# Surrogate-model predictions for possibly hypothetical materials (not simulated directly)

[ML-RPBE] Y2Ni2Al in Immm, (001) face: adsorption energy of H by RPBE = -0.40 eV
[an ML model of the study of adsorption in HSE06 (starting from r²SCAN+rVV10's structures)] La3GeS2 in Immm, (010) surface: adsorption energy of CO by HSE06 = -0.76 eV